Q: What does ML-r2SCAN give for monoclinic Ir2P4Sr3 (C2/m, #12)?
A: The reflectance (633 nm) is 42.7 %.

Task: estimate the ML-r2SCAN result for cubic magnesium germanide (Fm-3m, #225).
Answer: total infrared intensity 1335 km/mol